Estimates for ideal, clean interfaces

Task: estimate the ML-r2SCAN+rVV10 result for HfMo2(110) deposited on LiBr(100) (remark: this method failed a lab check: work of separation).
Answer: work of separation W_sep 0.8 J/m²

Q: What does ML-r2SCAN+rVV10 give for YZn(110) deposited on Ta3Al2C(110)?
A: The work of separation W_sep is 3.3 J/m².

Q: What does ML-r2SCAN+rVV10 give for LuMg(110) deposited on K2Se3(010) (remark: this method failed a lab check: work of separation)?
A: The work of separation W_sep is 2.8 J/m².

Q: What does ML-r2SCAN+rVV10 give for P-6m2 NbN(10-11) on Pnma PtSi(101)?
A: The work of separation W_sep is 3.3 J/m².